Fd-3m YPt2(110) on Pnma ScAlO3(110), fit 3 by ML-r2SCAN+rVV10 -> interface dipole Δ 0.3 eV
Pnma GdScO3(001) on a P3_221 SiO2(10-10) substrate by ML-r2SCAN+rVV10 -> interface dipole Δ -2.4 eV
P63mc InN(11-20) on Pm-3m Mg3NF3(100), fit 2 by ML-r2SCAN+rVV10 -> interface dipole Δ 1.0 eV
P-3m1 Rb2PtC2(10-10) on I-4 InPS4(100) by ML-r2SCAN+rVV10 -> interface dipole Δ -2.6 eV
Fm-3m Na2Se(110) on a Pna2_1 CdP2(110) substrate, lattice match 2 by ML-r2SCAN+rVV10 -> interface dipole Δ -0.9 eV
R-3m Cs2O(10-14) on a F-43m InAs(111)A substrate by ML-r2SCAN+rVV10 -> interface dipole Δ -2.6 eV
Fd-3m PrMg2(111) on a P-1 HfZrO4(101) [baddeleyite (-101)] substrate by ML-r2SCAN+rVV10 -> interface dipole Δ 0.3 eV
I4/m Nb4N5(100) on Fd-3m Si(111) by ML-r2SCAN+rVV10 -> interface dipole Δ -1.5 eV
Pm-3m ScPt3(100) on P3121 GaAsO4(01-12) by ML-r2SCAN+rVV10 -> interface dipole Δ -1.5 eV
P3_121 GaPO4(10-12) on a C2/m Ga2O3(100) substrate by ML-r2SCAN+rVV10 -> interface dipole Δ 1.5 eV
Pnnm FeP2(101) on Ibam SiSe2(110) by ML-r2SCAN+rVV10 -> interface dipole Δ 0.8 eV
Pnma Rb2ZnCl4(001) on I-42d CuInS2(110) by ML-r2SCAN+rVV10 -> interface dipole Δ -1.5 eV
Fm-3m LiI(100) on an I-42d ZnSiAs2(100) substrate, lattice match 2 by ML-r2SCAN+rVV10 -> interface dipole Δ -0.3 eV
Fm-3m KI(100) on a Pnma CuSbS2(001) substrate by ML-r2SCAN+rVV10 -> interface dipole Δ -0.5 eV
R-3m KErS2(10-11) on a F-43m AlAs(110) substrate by ML-r2SCAN+rVV10 -> interface dipole Δ -1.7 eV
Pm-3m ScPt3(111) on a P3_221 CaIr2P2(10-10) substrate by ML-r2SCAN+rVV10 -> interface dipole Δ 0.9 eV
F-43m BP(100) on a Pm-3m SrTiO3(100) substrate by ML-r2SCAN+rVV10 -> interface dipole Δ 1.2 eV
I-42d ZnSiAs2(110) on an I-42d CuGaSe2(101) substrate, lattice match 2 by ML-r2SCAN+rVV10 -> interface dipole Δ 0.0 eV
I4/mmm In(001) on a R-3c AlF3(01-12) substrate by ML-r2SCAN+rVV10 -> interface dipole Δ -0.2 eV
Fm-3m Ag(100) on a Cmcm Al2TiO5(010) substrate by ML-r2SCAN+rVV10 -> interface dipole Δ -0.5 eV
Fm-3m LaSe(100) on an I-42d SiO2(101) substrate by ML-r2SCAN+rVV10 -> interface dipole Δ -4.1 eV
Pca21 Bi2MoO6(120) on Cc Cu2GeSe3(010) by ML-r2SCAN+rVV10 -> interface dipole Δ -0.6 eV
P2_1/m HfSe3(001) on a Fm-3m KCl(110) substrate, lattice match 3 by ML-r2SCAN+rVV10 -> interface dipole Δ 0.0 eV
F-43m BP(100) on a F-43m InP(110) substrate by ML-r2SCAN+rVV10 -> interface dipole Δ 0.7 eV
Pm-3m TiTc(110) on an I4_1/amd TiO2(101) substrate by ML-r2SCAN+rVV10 -> interface dipole Δ -0.6 eV
C2/c Nb2O5(100) on a Fm-3m PbSe(100) substrate by ML-r2SCAN+rVV10 -> interface dipole Δ 0.4 eV
R-3 ZnSnF6(11-20) on an I4/mmm Ca2ZnN2(001) substrate by ML-r2SCAN+rVV10 -> interface dipole Δ 3.6 eV
P6_3/mmc Ta2AlC(0001) on a P4mm BaTiO3(110) substrate, lattice match 2 by ML-r2SCAN+rVV10 -> interface dipole Δ 1.5 eV
Fm-3m Al(110) on a Pmn2_1 Cu2CdSiS4(010) substrate by ML-r2SCAN+rVV10 -> interface dipole Δ -0.1 eV
P-3m1 CaO2H2(0001) on a C2/m Al2O3(100) substrate, lattice match 2 by ML-r2SCAN+rVV10 -> interface dipole Δ -1.7 eV
Pnma MoO3(100) on a P6_3/mmc BN(0001) substrate by ML-r2SCAN+rVV10 -> interface dipole Δ 0.9 eV
P6_3/mmc Ti3Al(10-10) on a P-3m1 HfS2(0001) substrate by ML-r2SCAN+rVV10 -> interface dipole Δ -1.5 eV